compound	method	remark	dielectric constant κ (static)
amorphous Ge57Te43	ML-r²SCAN	a learned potential made the glass	29.7
amorphous ZrO2-doped B2O3 (9.5 mol% ZrO2)	ML-r²SCAN	a learned potential made the glass	4.00
amorphous B2O3-BaO-ZnO-SiO2 (molar ratio 32.5:27.8:25.2:14.6)	ML-r²SCAN	a learned potential made the glass	8.2
amorphous Si0.75Ca0.25O0.91N0.56	ML-r²SCAN	a learned potential made the glass	8.3
amorphous Se67Ge19Te14	ML-r²SCAN	a learned potential made the glass	10.3
amorphous Ni42Si39Hf19 oxide	ML-r²SCAN	a learned potential made the glass	9.0
amorphous Hf43Al39Nb18 oxide	ML-r²SCAN	a learned potential made the glass	15.9
amorphous Mg45N35H20 (density 2.571 g/cm³)	ML-r²SCAN	a learned potential made the glass	10.8